Properties predicted by machine learning

When BaCaH$_{2}$IClO$_{2}$ (No. 62) is calculated with ML-HSE06, the ion-clamped dielectric constant is 3.03.